Update: MgP2 (P43212) ML-estimated band gap is 2.66 eV.
Update: lithium aluminum sulfide (LiAlS₂) ML-estimated band gap is 4.80 eV.